# Surrogate-model predictions for materials that may not exist (not first-principles results)

When Al on Zn's site in Cu6Zn3Sn3Se4S8 in Cm is calculated with ML-r2SCAN with HSE06 band edges (remark: further charges may be stable), the transition level above valence band (+1/0) is 0.91 eV.
We ran ML-r2SCAN+rVV10 on orthorhombic Cs2LiTh2AgS6 in No. 63 and found that its formation energy is -1.80 eV/atom.
When a Ta5Si3/AlSb (001) stack is calculated with ML-r2SCAN with HSE06 band edges (remark: this method failed a lab check), the electron barrier is 0.98 eV.
When Cu migration by the interstitial mechanism in Sc3Fe7Cu2 in R-3m (path: the easiest) is calculated with ML-r2SCAN on a learned potential's paths, the migration barrier is 0.37 eV.
When a (211)-oriented tetragonal Ca26Hg(O2)27 surface in No. 139 is calculated with ML-r2SCAN, the surface energy is 0.78 J/m2.
We ran ML-HSE06 on rhombohedral Cs4La3YO8 in No. 166 and found that its static dielectric constant is 26.2.
We ran ML-HSE06+SOC on the MgSe/InP heterojunction grown on GaSb(001) (remark: this method failed a lab check) and found that its electron barrier from the first layer into the second is -0.90 eV.
When a tetragonal GeO2 (110)/Zn2PN3 (100) heterostructure is calculated with ML-r2SCAN+rVV10 with HSE06 band edges, the valence offset (film less substrate) is -2.69 eV.
When a neutral Cd vacancy in trigonal Cd2SeS in No. 156 (cadmium-rich environment) is calculated with ML-r2SCAN+rVV10, the formation energy is 3.77 eV.
We ran ML-r2SCAN+rVV10 with HSE06 band edges on 1L MoSi2N4/Td-MoTe2 (remark: this method failed a lab check) and found that its electron barrier is 1.03 eV.
When a (010)-oriented orthorhombic La5In2Si surface in No. 55 is calculated with ML-r2SCAN, the adsorption energy of H2O by r2SCAN is -0.96 eV.
When orthorhombic HfTi2Se in No. 63 is calculated with ML-HSE06, the predicted band gap is 0.00 eV.